Approximate values from a learned model for possibly hypothetical materials:

Calculations on ML WSSe (Se side down) in contact with Ir(100) with ML-r2SCAN+rVV10 with HSE06 band edges (remark: this method failed a lab check) yield an electron injection barrier of 1.12 eV.
Calculations on monolayer GeSe on NiSi2(110) with ML-r2SCAN+rVV10 with HSE06 band edges (remark: this method failed a lab check) yield an electron injection barrier of 1.09 eV.
Calculations on ML α-In<sub>2</sub>Se<sub>3</sub> (tetrahedral In down) in contact with NbS<sub>2</sub> with ML-r2SCAN+rVV10 with HSE06 band edges (remark: this method failed a lab check) yield an electron injection barrier of 1.38 eV.
Calculations on ML PtSe<sub>2</sub> in contact with Td-MoTe<sub>2</sub> with ML-r2SCAN+rVV10 with HSE06 band edges (remark: this method failed a lab check) yield an electron injection barrier of 0.81 eV.
Calculations on ML PtTe<sub>2</sub> in contact with Y(0001) with ML-r2SCAN+rVV10 with HSE06 band edges (remark: this method failed a lab check) yield an electron injection barrier of 0.98 eV.
With ML-r2SCAN+rVV10 with HSE06 band edges, we obtain for ML ZrSe<sub>3</sub> in contact with MoSi<sub>2</sub>(110) (remark: this method failed a lab check) an electron injection barrier of 0.30 eV.
Calculations on ML phosphorene in contact with TaN(100) with ML-r2SCAN+rVV10 with HSE06 band edges (remark: this method failed a lab check) yield an electron injection barrier of 0.36 eV.
With ML-r2SCAN+rVV10 with HSE06 band edges, we obtain for ML WSSe (Se side down) in contact with Cu(111) (remark: this method failed a lab check) an electron injection barrier of 0.80 eV.
Calculations on ML BiOI in contact with NbC(100) with ML-r2SCAN+rVV10 with HSE06 band edges (remark: this method failed a lab check) yield an electron injection barrier of -0.58 eV.
With ML-r2SCAN+rVV10 with HSE06 band edges, we obtain for ML HfSe<sub>2</sub> in contact with Mo(110) (remark: this method failed a lab check) an electron injection barrier of 0.22 eV.
Calculations on ML PtSe<sub>2</sub> in contact with VN(100) with ML-r2SCAN+rVV10 with HSE06 band edges (remark: this method failed a lab check) yield an electron injection barrier of 0.52 eV.
Calculations on monolayer SnO on W(110) with ML-r2SCAN+rVV10 with HSE06 band edges (remark: this method failed a lab check) yield an electron injection barrier of 1.75 eV.
With ML-r2SCAN+rVV10 with HSE06 band edges, we obtain for ML SnO in contact with 1T-TaS<sub>2</sub> (remark: this method failed a lab check) an electron injection barrier of 2.80 eV.
Calculations on ML GaS in contact with As(0001) with ML-r2SCAN+rVV10 with HSE06 band edges (remark: this method failed a lab check) yield an electron injection barrier of 0.76 eV.
Calculations on ML arsenene in contact with NbN(100) with ML-r2SCAN+rVV10 with HSE06 band edges (remark: this method failed a lab check) yield an electron injection barrier of 0.34 eV.
Calculations on ML PbI<sub>2</sub> in contact with Fe(100) with ML-r2SCAN+rVV10 with HSE06 band edges (remark: this method failed a lab check) yield an electron injection barrier of 0.39 eV.
Calculations on ML GaSe in contact with TiC(100) with ML-r2SCAN+rVV10 with HSE06 band edges (remark: this method failed a lab check) yield an electron injection barrier of 1.04 eV.
With ML-r2SCAN+rVV10 with HSE06 band edges, we obtain for monolayer HfSe2 on Y(10-10) (remark: this method failed a lab check) an electron injection barrier of 0.24 eV.
Calculations on ML PtS<sub>2</sub> in contact with Ru(10-11) with ML-r2SCAN+rVV10 with HSE06 band edges (remark: this method failed a lab check) yield an electron injection barrier of 1.42 eV.
With ML-r2SCAN+rVV10 with HSE06 band edges, we obtain for ML Bi<sub>2</sub>Te<sub>3</sub> in contact with ZrSiS (remark: this method failed a lab check) an electron injection barrier of -0.26 eV.
With ML-r2SCAN+rVV10 with HSE06 band edges, we obtain for ML SnS<sub>2</sub> in contact with Cd(0001) (remark: this method failed a lab check) an electron injection barrier of 0.12 eV.
With ML-r2SCAN+rVV10 with HSE06 band edges, we obtain for ML SnS<sub>2</sub> in contact with Pb(100) (remark: this method failed a lab check) an electron injection barrier of 0.18 eV.
Calculations on ML BiOCl in contact with ZrTe<sub>2</sub> with ML-r2SCAN+rVV10 with HSE06 band edges (remark: this method failed a lab check) yield an electron injection barrier of 0.32 eV.
With ML-r2SCAN+rVV10 with HSE06 band edges, we obtain for ML HfS<sub>2</sub> in contact with PdBi<sub>2</sub> (remark: this method failed a lab check) an electron injection barrier of 0.24 eV.
With ML-r2SCAN+rVV10 with HSE06 band edges, we obtain for ML α-In<sub>2</sub>Se<sub>3</sub> (tetrahedral In down) in contact with Ag(110) (remark: this method failed a lab check) an electron injection barrier of 0.11 eV.
With ML-r2SCAN+rVV10 with HSE06 band edges, we obtain for ML Bi<sub>2</sub>Te<sub>3</sub> in contact with Td-WTe<sub>2</sub> (remark: this method failed a lab check) an electron injection barrier of -0.25 eV.
Calculations on ML PtSe<sub>2</sub> in contact with NiTe<sub>2</sub> with ML-r2SCAN+rVV10 with HSE06 band edges (remark: this method failed a lab check) yield an electron injection barrier of 0.68 eV.
With ML-r2SCAN+rVV10 with HSE06 band edges, we obtain for monolayer GaTe on HfTe2 (remark: this method failed a lab check) an electron injection barrier of 1.28 eV.
With ML-r2SCAN+rVV10 with HSE06 band edges, we obtain for monolayer InSe on TiN(100) (remark: this method failed a lab check) an electron injection barrier of -0.11 eV.
With ML-r2SCAN+rVV10 with HSE06 band edges, we obtain for monolayer h-BN on Bi(0001) (remark: this method failed a lab check) an electron injection barrier of 2.83 eV.
With ML-r2SCAN+rVV10 with HSE06 band edges, we obtain for ML MoSe<sub>2</sub> in contact with WSi<sub>2</sub>(110) (remark: this method failed a lab check) an electron injection barrier of 0.60 eV.